# Machine-learning estimates for known or invented materials

According to ML-HSE06 on a learned potential's paths, vacancy-mediated O self-diffusion in La7Mn3Fe7Mo3O30 [#1] (ion charge: -2, path: the easiest) has a migration energy ΔE_m of 0.73 eV.